Task: estimate the ML-r2SCAN+rVV10 result for NaCr3Se3 (P63/m, hexagonal) (temperature: 300).
Answer: average LTC at 300 K excluding isotope scattering, from r2SCAN Boltzmann transport calculations 1.88 W/(m·K)

Task: estimate the ML-r2SCAN result for the NbGe2/Ge(110) contact.
Answer: specific interfacial energy 1.16 J/m^2

Task: estimate the ML-HSE06 result for the (010) surface of Li7Nb2VAg2O12 (P2/c) (from the bulk band edges).
Answer: ionization potential (IP) 5.58 eV

Q: What does ML-r2SCAN+rVV10 with HSE06 band edges give for YNiBi(100) (F-43m) on a CaMg2As2(0001) (P-3m1) substrate, lattice match 2?
A: The band offset VBM(YNiBi) − VBM(CaMg2As2) is 1.14 eV.

Q: What does ML-r2SCAN+rVV10 with HSE06 band edges give for Pd(111)/BaWO4(101)?
A: The n-type barrier height is 3.23 eV.

Q: What does ML-r2SCAN give for Pt3Ag on amorphous HfSiO4 (remark: a learned potential made the glass; this method failed a lab check)?
A: The effective work function is 4.87 eV.

Task: estimate the ML-r2SCAN+rVV10 result for a-Ga16Nb28Se56 (remark: a learned potential made the glass).
Answer: formation energy per atom -0.64 eV/atom

Task: estimate the ML-r2SCAN+rVV10 result for LaS(001) (P4mm, tetragonal).
Answer: surface formation energy 0.79 J/m^2